BeWSi (#87)
functional: ML-r2SCAN, from the Fermi surface
average plasma frequency ω$_p$: 2.8 eV

Ti3MnAl12Ge4 (Pm)
functional: ML-GGA-PBEsol
electrical resistivity at 300 K: 48 μΩ-cm

Ga$_3$Na$_5$F$_{14}$ (#14)
functional: ML-r2SCAN meta-GGA
effective mass of a hole (m*$_h$): 28 m0

La0.5Y0.5AlO3/LaScO3 on BaZr0.25Ge0.75O3(001)
functional: an ML model of a dielectric-dependent hybrid with spin–orbit coupling
remark: this method failed a lab check
valence band offset ΔE$_v$ (positive if lower in LaScO$_3$): -0.1 eV